{"formula": "BScF6", "sg": "Fm-3m", "xc": "ML-r2SCAN", "valence-band hole effective mass [m0]": 4.7}
{"formula": "Rh2HfSn", "sg": "I4/mmm", "xc": "ML-r2SCAN", "shear modulus [GPa]": 73}
{"formula": "melt-quenched amorphous silicon-antimony-tellurium-selenium (7 at.% Si, 25 at.% Sb, 33 at.% Te and 35 at.% Se)", "xc": "an ML model of a learned potential", "mass per unit volume [g/cm3]": 5.10}
{"formula": "Zn2OSe", "sg": "Pna21", "xc": "ML-HSE06", "ε_∞": 5.26}